Machine-learning estimates, not calculations

monoclinic HfO2, Co_i-Fe_i complex | surrogate HSE06 | binding energy (attraction positive) for Co_i(+1) + Fe_i(+1) → Co_i–Fe_i(+2) 0.05 eV
wurtzite GaN, 1NN complex of the Ga interstitial with a vacant N site | surrogate HSE06 | binding energy of the 0 complex 3.38 eV
α-quartz SiO2 in P3221, nearest-neighbor pair of substitutional Ga on the O sublattice and C on the O site | surrogate HSE06 | binding energy of the +1 complex 3.54 eV
4H-SiC, one C atom in place of a host Si atom as a nearest neighbour of a single Lu atom replacing C | estimated HSE06 | binding energy of the pair in charge state +2 2.59 eV